To the reader: each result here is what a machine-learned model estimates the named functional would give, not a calculation or measurement. Some random noise has been added.

Turning to a nearest-neighbor S_{i}–N_{i} pair in α-germanium, the surrogate DFT-HSE06 binding energy (positive if they attract) (between neutral defects) amounts to about 2.2 eV.
Turning to the dopant-decorated vacancy Zn3V in diamond-cubic Ge with interstitial Fe attached, the surrogate DFT-HSE06 attachment energy (one extra neutral interstitial joining a neutral cluster, positive if bound) amounts to 2.07 eV.
In surrogate DFT-HSE06, the Eb for neutral pair from neutral constituents (> 0 is attractive) associated with a Ni–Li defect pair (Ni_i–Li_Ge) in germanium is about 3.0 eV.
If you need the binding energy (positive if they attract) (between neutral defects) for the Mn<sub>i</sub>-Hf<sub>i</sub> associate in diamond cubic silicon, surrogate DFT-HSE06 gives 1.2 eV.
Surrogate DFT-HSE06 binding energy (positive if they attract) (between neutral defects) for a Mn_Si-Zr_Si pair in diamond cubic silicon (Fd3̄m): 2.1 eV.
We consider F at an interstitial site next to Ag replacing Si in zinc blende SiGe (atomically ordered alloy), for which the surrogate DFT-HSE06 binding energy for neutral pair from neutral constituents (positive means attraction) is about 0.7 eV.
Density functional theory with surrogate DFT-HSE06 puts the stepwise interstitial binding energy for a single B3V defect in Ge (germanium) after capturing a single H interstitial (remark: all defects neutral) at 2.93 eV.
Question: For calcium substituting for germanium next to copper substituting for silicon in zincblende SiGe (F4̄3m, an ordered alloy), what is the pair binding energy (neutral defects, energy cost of separating the pair) in surrogate DFT-HSE06? Answer: 2.0 eV.
When substitutional S on the Ge site next to Zn in an interstitial position in zinc-blende Si$_{0.5}$Ge$_{0.5}$ (F-43m, an ordered alloy) is treated with surrogate DFT-HSE06, the pairing energy (> 0 is attractive) for neutral defects is 2.0 eV.
With surrogate DFT-HSE06, the trap binding energy (last interstitial only, all species neutral, positive if trapped) for the complex formed when the Na interstitial joins a vacancy decorated with two Al on adjacent substitutional sites in diamond cubic silicon (Fd-3m) is 1.9 eV.
The surrogate DFT-HSE06 binding energy for neutral pair from neutral constituents (energy cost of separating the pair) for the Pd_Ge-Alᵢ associate in germanium (Ge) is 3.1 eV.
With the surrogate DFT-HSE06 functional, the binding energy of the complex for neutral pair from neutral constituents (positive if bound) for a pair made of a platinum substitutional and the oxygen interstitial in Si works out to 0.4 eV.
